Estimates for ideal, clean interfaces

With ML-estimated r2SCAN+rVV10, we obtain for P4/mmm Sr2Nb5O9(001) on Pnma CaH2(001) (remark: this method failed a lab check: work of separation) a W$_{sep}$ of 1.24 J/m^2.
Calculations on TaMoN(001) covered by SrNb$_{4}$O$_{6}$(001) with ML-estimated r2SCAN+rVV10 yield a W$_{sep}$ of 2.54 J/m^2.
Calculations on Ti$_{3}$InN(100) covered by PdSb$_{2}$(100) with ML-estimated r2SCAN+rVV10 yield a W$_{sep}$ of 2.14 J/m^2.
With ML-estimated r2SCAN+rVV10, we obtain for Bi$_{12}$SiO$_{20}$(100) covered by TiSi$_{2}$(010) [Cmcm] (remark: this method failed a lab check: work of separation) a W$_{sep}$ of 2.1 J/m^2.
Calculations on BP(111)B covered by Hf(0001) with ML-estimated r2SCAN+rVV10 (remark: this method failed a lab check: work of separation) yield a W$_{sep}$ of 3.91 J/m^2.
With ML-estimated r2SCAN+rVV10, we obtain for RuAl(110) on top of Mo$_{2}$N(001) (remark: this method has passed no lab check, and failed one on pairs that react) a W$_{sep}$ of 3.77 J/m^2.
Calculations on Ce(111) on top of TiO2-ended SrTiO$_{3}$(001) with ML-estimated r2SCAN+rVV10 (remark: this method failed a lab check: a work of adhesion's change between two substrates) yield a W$_{sep}$ of 2.39 J/m^2.
With ML-estimated r2SCAN+rVV10, we obtain for ThRh$_{3}$(111) covered by Cu(110) a W$_{sep}$ of 3.37 J/m^2.
With ML-estimated r2SCAN+rVV10, we obtain for an As(0001) (R-3m)/PrCuS₂(001) (P2₁/c) junction (remark: this method failed a lab check: work of separation) a W$_{sep}$ of 0.41 J/m^2.
Calculations on TiAl(110) covered by NiSi$_{2}$(110) with ML-estimated r2SCAN+rVV10 yield a W$_{sep}$ of 3 J/m^2.
Calculations on InS(010) covered by Cu$_{2}$S(100) with ML-estimated r2SCAN+rVV10 yield a W$_{sep}$ of 0.62 J/m^2.
Calculations on Na$_{4}$OI$_{2}$(001) covered by TaRu(101) with ML-estimated r2SCAN+rVV10 (remark: this method failed a lab check: work of separation) yield a W$_{sep}$ of 0.7 J/m^2.
Calculations on B(10-11) covered by BaF$_{2}$(111) with ML-estimated r2SCAN+rVV10 yield a W$_{sep}$ of 1.7 J/m^2.
Calculations on Na$_{2}$Se(111) covered by ScNi$_{2}$(111) with ML-estimated r2SCAN+rVV10 (remark: this method failed a lab check: work of separation) yield a W$_{sep}$ of 1.16 J/m^2.
With ML-estimated r2SCAN+rVV10, we obtain for TiN(001) on top of ZrSi(210) (remark: this method has passed no lab check, and failed one on pairs that react) a W$_{sep}$ of 1.72 J/m^2.
With ML-estimated r2SCAN+rVV10, we obtain for MgAu(100) covered by MgCu$_{2}$(110) a W$_{sep}$ of 2.64 J/m^2.